orthorhombic Pd2SrBa (Pmc21); ML-r2SCAN+rVV10; shear elastic modulus: 17.9 GPa
monoclinic Cu6Al2N7O15F17 (P21); ML-DFT (r2SCAN); shear elastic modulus: 14.5 GPa
Os11IrAl12 (P-1); ML-DFT (r2SCAN); shear elastic modulus: 134 GPa
Mg3LaAlO6 (R-3c); ML-DFT (r2SCAN); shear elastic modulus: 67 GPa
Sr4Ca4GaSn3Ge3Ir (Pm); ML-DFT (r2SCAN); shear elastic modulus: 27.7 GPa
monoclinic Se7H7LiO4 (P21/c); ML-r2SCAN+rVV10; shear elastic modulus: 7.8 GPa
cubic CoMg (Pm-3m); ML-DFT (r2SCAN); shear elastic modulus: 51 GPa
ZrTa3Re4 (R3m); ML-DFT (PBEsol); shear elastic modulus: 101 GPa
monoclinic AuIrNiAl2Nb4Ta5 (C2/m); ML-DFT (r2SCAN); shear elastic modulus: 94 GPa
tetragonal Pb5GeBr4 (I4/m); ML-DFT (r2SCAN); shear elastic modulus: 9.9 GPa
monoclinic Rh3Ru2Pd6Ta4Zr7 (C2/m); ML-DFT (r2SCAN); shear elastic modulus: 60 GPa
orthorhombic YSc2C (Immm); ML-r2SCAN+D4; shear elastic modulus: 44.5 GPa